ML-r2SCAN with HSE06 band edges gives an oxygen dopant on a tin site in stannite-type silver zinc tin sulfide (remark: further charges may be stable) an acceptor ionization energy (0/-1) of 0.97 eV.